ML-DFT (r2SCAN) predicts that trigonal YFeAlC (space group No. 164) has a bulk elastic modulus of 112 GPa.
ML-DFT (r2SCAN) predicts that orthorhombic Au₆ZnAl₂ (space group No. 69) has a plasma frequency ωp of 7.91 eV.
ML-DFT (r2SCAN) gives a (201) slab of orthorhombic MnAlGe (space group No. 62) a WF of 4.29 eV.
ML-DFT (r2SCAN) gives rhombohedral LiGaBiPbF₉ (space group No. 146) an electron band mass of 1.52 m₀.
ML-r²SCAN+rVV10 gives the CaBr₂ homobilayer (remark: this method failed a lab check) a work of adhesion of 0.173 J m-2.
ML-HSE06+SOC gives an In₀.₇₅Ga₀.₂₅As₀.₈₁₂₅P₀.₁₈₇₅/Ga₀.₀₆₂₅In₀.₉₃₇₅P heterostructure on a (110) InAs substrate (remark: this method failed a lab check) a barrier height for electrons going from the first layer to the second layer of 0.28 eV.
ML-r²SCAN+rVV10 predicts that tetragonal Nd₂Se₂Te (space group No. 139) (remark: 4f levels left out) has an estimated bandgap energy of 0.56 eV.
ML-r²SCAN+U gives Sr2FeO3F (space group P4/nmm) (remark: without LO-TO splitting) a maximum zone-center phonon frequency (no LO-TO splitting) of 646 1/cm.
ML-r²SCAN+rVV10 predicts that Pm-3m YPd3(110) on Fm-3m NdSe(100) (remark: this method failed a lab check) has an interfacial work of separation of 2.36 J m-2.
ML-DFT (r2SCAN) predicts that a (10-14) slab of rhombohedral PrPaC₂ (space group No. 166) has a WF of 2.72 eV.
ML-hybrid DFT (HSE06) predicts that triclinic CePa₃V₅Si₃O₂₈ (space group No. 1) has an estimated bandgap energy of 3.59 eV.
ML-hybrid DFT (HSE06) gives monoclinic KMg₂(BF₄)F₄ (space group No. 11) an estimated bandgap energy of 9.45 eV.
ML-DFT (r2SCAN) predicts that tetragonal BaHo₂CuO₅ (space group No. 127) has an isotopically pure average lattice thermal conductivity at room temperature (r2SCAN, BTE) of 4.4 W/(m·K).
ML-r²SCAN+rVV10 gives tetragonal LiAgAl₂Te₄ (space group No. 82) a hole mass of 0.83 m₀.
ML-DFT (r2SCAN) gives monoclinic La₂N₂Te (space group No. 15) a shear modulus G of 40.6 GPa.
ML-r²SCAN+U and HSE06 predicts that trigonal Ni₃Ta₂VO₉ (space group No. 164) has a clamped-ion dielectric permittivity ε(∞) of 5.27.
ML-r²SCAN+rVV10 gives amorphous Sc95Al5 oxide (remark: a learned potential made the glass) a density of 3.80 g/cm³.
ML-r²SCAN+rVV10 gives monolayer WSSe (Se side down) on Ni(100) an ideal work of separation (unrelaxed) of 1.26 J m-2.
ML-r²SCAN+rVV10 with HSE06 band edges gives Os(0001) on CaWO4(112) (scheelite structure) a Schottky barrier to the conduction band of 1.61 eV.
ML-r²SCAN+rVV10 gives Cu(111) on ZnWO4(010) (wolframite structure) (remark: this method failed a lab check) an interfacial work of separation of 0.84 J m-2.
ML-r²SCAN+rVV10 predicts that an Au(001) coating on ZnF₂(100) (rutile structure) (remark: this method failed a lab check) has an interfacial work of separation of 0.39 J m-2.
ML-r²SCAN+rVV10 with HSE06 band edges predicts that Fm-3m Ca(100) on a Fddd Ag₂SeO₄(011) substrate (remark: this method failed a lab check) has a Schottky barrier to the conduction band of -0.21 eV.
ML-r²SCAN with HSE06 band edges gives the TaMoN/Si(111) contact (remark: this method failed a lab check) a Schottky barrier to the conduction band of 0.51 eV.
ML-r²SCAN+U gives a (110) slab of tetragonal Rb₂CaF₄ (space group No. 139) (from the bulk band edges) an E_vac − E_VBM of 7.98 eV.
ML-r²SCAN+rVV10 with HSE06 band edges predicts that 1L WSi₂N₄ in contact with VSe₂ (remark: this method failed a lab check) has a Schottky barrier to the conduction band of 2.17 eV.
ML-DFT (r2SCAN) predicts that the LuRu/a-Al₂O₃ interface (remark: a learned potential made the glass) has a work of separation W_sep without relaxation of 3.05 J m-2.
ML-r²SCAN+rVV10 predicts that amorphous P72Zn14Mg9W5 oxide (remark: a learned potential made the glass) has an elastic modulus of 53 GPa.
ML-r²SCAN+rVV10 gives amorphous Ga54Zn46 oxide (remark: a learned potential made the glass) a formation energy relative to the pure elements of -1.82 eV atom⁻¹.
ML-r²SCAN+rVV10 predicts that the (101) surface of NiGeSe2 (space group I-42d) has an E_surf of 0.47 J m-2.
ML-DFT (r2SCAN) gives a-Mo₇₀Ti₂₃Ni₇ (remark: a learned potential made the glass) a formation energy relative to the pure elements of 0.18 eV atom⁻¹.
ML-r²SCAN with HSE06 band edges gives a substitutional Mg impurity at the Ga site in triclinic Ga₃AlO₆ (space group No. 2) (under the most favorable growth conditions for the defect) (remark: further charges may be stable) a formation energy ΔEf with the Fermi level at the center of the bandgap of 0.81 eV.
ML-r²SCAN+rVV10 with HSE06 band edges predicts that a substitutional Tl impurity at the Pb site in orthorhombic PbO (space group No. 57) (remark: further charges may be stable) has a (-/0) acceptor level above the valence band of 0.88 eV.